Surrogate-model predictions (not simulated directly).

At the ML-DFT (r2SCAN) level, O6RhSr2Zr [No. 12] shows an rms band velocity at the Fermi level of 2.1 ×10⁵ m/s.

According to ML-PBE0, of the electrons alone, at long wavelengths, CaGe2O4 [No. 57] has a refractive index of 1.9.

At the ML-r2SCAN+rVV10 with HSE06 band edges level, Ge on Cd's site in MgCd3S4 [P-43m] (in the growth that favours it most) (remark: further charges may be stable) shows a defect formation energy at the valence band maximum (q = -1) of 4.3 eV.

At the ML-r2SCAN+rVV10 shifted to the HSE06 gap level, RbGa(NH2)4 [P4/n] shows a threshold energy for direct absorption of 1 per micrometer of 5.1 eV.

According to ML-DFT (r2SCAN), Ga5NaNb3 [No. 38] has a density of 7.0 g/cm^3.

At the ML-DFT (r2SCAN) level, Sn5ScRh4 [P4/mmm] (remark: probably metallic, and in good metals electrons carry most of the heat) shows a minimum lattice thermal conductivity κ_min of 0.65 W/m-K.

At the ML-r2SCAN+rVV10 level, Ag3Na3S2Se6V2 [No. 5] shows an effective electron mass in the c direction of 3 mₑ.

According to ML-r2SCAN+rVV10, O3Zr [No. 11] has an E_coh per atom of 6.5 eV per atom.